Calculated results with some random noise added

ZrHfO₄ (space group Pc), nitrogen–nitrogen defect pair (N_O–N_O), ordered arrangement of the alloy atoms
functional: approximate HSE06
ε(+/2-) − Ev: 2.5 eV

baddeleyite-type HfO₂, titanium–vacancy defect pair (Ti_Hf–v_O)
functional: approximate HSE06
ε(0/-) − Ev: 4.23 eV